Values estimated by a neural network for known or invented materials (not calculations).

1. Co4MnTi3 (P4/mmm): ML-DFT (r2SCAN) elastic constant C11 299 GPa
2. Y6Cd5Bi (Cmmm): ML-DFT (r2SCAN) elastic constant C11 111 GPa
3. Ba6Ga2O (P21/c): ML-DFT (r2SCAN) elastic constant C11 31 GPa
4. FeGaB2O8 (P-4b2): ML-r2SCAN+U elastic constant C11 240 GPa
5. Fe3Cu4Ag2PdS4 (Pm): ML-DFT (r2SCAN) elastic constant C11 126 GPa
6. Ca2Mg3Mn3NbO11 (P-1): ML-r2SCAN+U elastic constant C11 247 GPa
7. Ba3O2F4 (P42/mnm): ML-r2SCAN+U elastic constant C11 86 GPa
8. InSn3S6 (R-3): ML-DFT (r2SCAN) elastic constant C11 82 GPa
9. Pt5NiCo10Ga (Pmm2): ML-DFT (r2SCAN) elastic constant C11 329 GPa
10. Ta10ZnOsC6 (P-6m2): ML-DFT (r2SCAN) elastic constant C11 498 GPa
11. TiW2Ge (P4/mmm): ML-DFT (r2SCAN) elastic constant C11 352 GPa
12. NdPSe4 (P21/m): ML-r2SCAN+rVV10 elastic constant C11 46 GPa
13. RePa3ScHf3C8 (Cm): ML-DFT (r2SCAN) elastic constant C11 413 GPa
14. Ba6SrIn2 (C2/m): ML-DFT (r2SCAN) elastic constant C11 18 GPa
15. GaBa2Se4 (P2_1/m): ML-r2SCAN+rVV10 elastic constant C11 63 GPa
16. TlKGe2Te3 (P2_13): ML-r2SCAN+rVV10 elastic constant C11 32 GPa